Estimates, from a fitted model

Columns: ML-estimated refractive index n; ML-estimated dielectric constant; ML-estimated thermal conductivity κ [W/m·K]; ML-estimated modulus of rigidity [GPa]
Gd3Ge4NO11 is 1.9, 11.7, 2.47, 51
Cu2Te3H8N2O12 is 1.8, 7.9, 1.41, 17.2
KPr(SiO3)2 is 1.7, 9.1, 1.78, 37.8
RbHgCl3 is 1.8, 13.1, 0.84, 10.3
In2Ga2Fe2O9 [Pbam] is 2.2, 14.8, 6.7, 73
BaNa2Mo2O8 is 1.8, 8.5, 1.86, 25.5
RbScZnF6 is 1.4, 7.3, 1.84, 26.7
Sr3PN is 2.9, 36.1, 2.09, 39.9
Cu0.03Ag0.97Cl is 2.0, 10.5, 0.66, 7.6
Ta9Sr12O20F29 is 1.7, 16.2, 1.66, 41.1
Si(Al3O5)4 is 1.7, 8.7, 7.4, 100
Mg1.9Ca0.1SiO4 is 1.7, 7.2, 6.0, 84
SrAl2Ge2O8 is 1.6, 7.3, 2.69, 35.5
Sr2Mn0.99Al0.01O4 is 2.4, 21.4, 3.18, 77
Mn0.978Fe0.0048Ga0.0112Mg0.006CO3 is 1.8, 8.3, 4.37, 47.4
CuTa2O6 is 2.3, 28.4, 4.89, 79